Machine-learning estimates, not calculations

Q: What does ML-predicted r2SCAN+rVV10 give for Cu15Si4(110) (I-43d)/Ir(110) (Fm-3m)?
A: The work of separation per unit area is 4.69 J/m².

Task: estimate the ML-predicted r2SCAN+rVV10 result for SrSn(001) (Cmcm)/Al(100) (Fm-3m).
Answer: work of separation per unit area 1.15 J/m²

Task: estimate the ML-predicted r2SCAN+rVV10 result for Mo(110) on TiSi(110) (FeB structure) (remark: this method has passed no lab check, and failed one on pairs that react).
Answer: interface separation energy 3.87 J/m²

Task: estimate the ML-predicted r2SCAN+rVV10 result for P-3m1 Ni2In3(0001) on F-43m AlP(111)A (remark: this method failed a lab check: work of separation).
Answer: work of separation per unit area 1.68 J/m²